- tetragonal K$_{2}$PdSi$_{5}$S$_{12}$ (space group No. 127): ML-r²SCAN and r²SCAN+rVV10 optical dielectric constant 4.13
- GeSe (space group Fm-3m): ML-r²SCANh optical dielectric constant 27.6